Rough figures, taken from calculations and perturbed at random.

The approximate r²SCAN data give the energy at the top of the highest solute-atom jump for the Co–vacancy pair moving on the Nb sublattice in niobium metal as about 1.43 eV.
System: Mg migration by the vacancy mechanism in ZrO2 (P21/c, monoclinic, on Zr's site, paired with a vacancy of Zr, charge -6) (remark: The guest and the vacancy have formal charges of one sign, so they may repel, and be kept together only by the definition); functional: approximate HSE; energy at the top of the highest solute-atom jump: about 1.72 eV.
The energy at the top of the highest solute-atom jump that approximate HSE assigns to B migration by the vacancy mechanism in SiC (P63mc, 4H, on C's site, paired with a vacancy of C, charge -1) is 3.75 eV.
The value we adopt for the approximate HSE energy at the top of the highest solute-atom jump of the Na–vacancy pair moving on the Ca sublattice in cubic calcium fluoride (Fm-3m, cubic, fluorite-type, triply negative) (remark: The guest and the vacancy have formal charges of one sign, so they may repel, and be kept together only by the definition) is 1.6 eV.
Density functional theory with approximate HSE puts the energy at the top of the highest solute-atom jump for the La–vacancy pair moving on the Zr sublattice in monoclinic zirconium oxide (P2_1/c, monoclinic, monoclinic, net charge -5) at 2.60 eV.
For the energy at the top of the highest solute-atom jump for the Pt–vacancy pair moving on the Rh sublattice in metallic rhodium, the approximate r²SCAN value is 2.0 eV.
For reference, the approximate r²SCAN energy at the top of the highest solute-atom jump for B migration by the vacancy mechanism in SiC (P63mc, 4H, on C's site, paired with a vacancy of C, charge -1) is 3.3 eV.
At the approximate HSE level, the energy at the top of the highest solute-atom jump for the O–vacancy pair moving on the C sublattice in cubic carbon (Fd-3m, cubic, diamond-cubic, singly negative, unpaired electrons: 3) (remark: The lowest form's or the saddle's largest moves, in the smaller cell and then in HSE06, add up to over 0.8 Å, so HSE06's value is less sure; If the spin changes on the way, to 1 unpaired electrons, the barrier in r2SCAN could be as low as 4.81 eV; If the spin changes on the way, to 1 unpaired electrons, the barrier in HSE06 could be as low as 5.16 eV) is 5.63 eV.
The approximate r²SCAN prediction for the energy at the top of the highest solute-atom jump of the B–vacancy pair moving on the Si sublattice in orthorhombic nickel monosilicide (Pnma, orthorhombic, orthorhombic) is about 0.10 eV.
Question: For the Sn–vacancy pair moving on the Zn sublattice in zinc(II) oxide (net charge 0), what is the energy at the top of the highest solute-atom jump in approximate r²SCAN? Answer: 0.7 eV.
